MgRh–c-BN(110) interface by ML-r2SCAN with HSE06 band edges (remark: this method failed a lab check) -> n-type Schottky barrier 2.69 eV